These calculated values have been blurred a little, so none is exact.

The minimum energy found with respect to the nearest pair for charge -1 and defect–defect distance 3.73 Å for the Li_Ga-O_N complex in gallium nitride, according to approximate r²SCAN, is about 0.9 eV.
If approximate PBE0 is used for C on O's site next to W on Hf's site in HfZrO4 (Pc, an ordered alloy), the resulting E_bind (isolated defects minus complex) for (C_O–W_Hf)²⁻ formed from C_O²⁻ + W_Hf⁰ is 0.58 eV.
The table lists the approximate HSE06 metastable (3+/2+) triple donor level below the conduction band for the Cl_O-Sr_Zr complex in monoclinic zirconia (P2_1/c) as 3.96 eV.
In this work, the activation barrier for 3D migration (upper bound) for the S–vacancy pair moving on the O sublattice in tetragonal tin monoxide (P4/nmm, q=0) (remark: The lowest form's or the saddle's largest moves, in the smaller cell and then in HSE06, add up to over 0.8 Å, so HSE06's value is less sure) at the approximate r²SCAN level is about 2.67 eV.
The table lists the approximate r2SCAN (VASP, relaxed, k points: 6) electron SBH shift for Al for Ge in plane 5 (site 3, with 1 Ge and 3 Si as neighbours) at a contact of amorphous Ti0.33(Si,Ge)0.67 on Si0.5Ge0.5, sample 4 as about 0.93 eV.
Note on Ga migration by the vacancy mechanism in Mo (Im-3m, bcc, on Mo's site, paired with a vacancy of Mo): vacancy–solute binding energy (positive values indicate attraction) with approximate r²SCAN is 0.28 eV.
The energy of segregation to the interface from within AlAs for substitutional Mg on the Al or Ga site at the AlAs/GaAs(001) heterointerface (0.78 × 10¹⁴ atoms per square centimeter), according to approximate r²SCAN, is about -0.2 eV.
According to approximate HSE06 + spin-orbit coupling, the impurity segregation energy from the bulk for P_i in the a-Ti0.50Si0.50 layer of a contact to Si (site 1, coordination 3 Ti + 3 Si, sample 23) equals about -1.4 eV.
System: the V_Si-H_i complex in 4H-silicon carbide (remark: v_Si–H_i can rearrange into a lower defect; v_Si can rearrange into a lower defect); functional: approximate HSE06; E_bind (isolated defects minus complex) for (V_Si–H_i)²⁻ formed from V_Si⁻ + H_i⁻: 3.9 eV.
With exchange and correlation described by approximate HSE06, the energy of segregation to the interface from within Si0.75Ge0.25 for Be incorporated on Ge or Si sites at the boundary between the Si0.75Ge0.25 layer and the underlying Si(110) (1.19 × 10¹⁴ atoms per square centimeter) (remark: the alloy is an ordered stand-in) is about 0.05 eV.
Approximate r²SCAN | Pb_Ge or Pb_Si at the Si0.5Ge0.5/Ge(001) heterointerface (0.78 × 10¹⁴ atoms per square centimeter) (remark: the alloy is an ordered stand-in) | band line-up shift (Si0.5Ge0.5 minus Ge) | about 0.0 eV
Question: For the Hf_Si-O_i complex in beta-silicon nitride, what is the E_bind (isolated defects minus complex) for neutral pair from neutral constituents in approximate HSE06? Answer: 1.25 eV.
Approximate HSE06 | the Li_Ga-Be_i complex in gallium nitride (remark: Li_Ga–Be_i(0) can rearrange into a lower defect; Li_Ga–Be_i(0) is lower with its parts further apart; Li_Ga–Be_i can rearrange into a lower defect) | E_bind (isolated defects minus complex) for E_F at midgap | 3.84 eV
For 1L-WSeS/1L-In2Se3-oct (remark: this method failed a lab check: barrier for holes), the hole barrier from In2Se3-oct into WSeS expected from approximate r2SCAN+rVV10 with HSE06 band edges is -0.82 eV.
Within approximate HSE06, the (0 0 1) in-plane migration barrier for diffusion of interstitial Cu in wurtzite beryllium oxide (P6_3mc, q=+1) comes to about 1.0 eV.
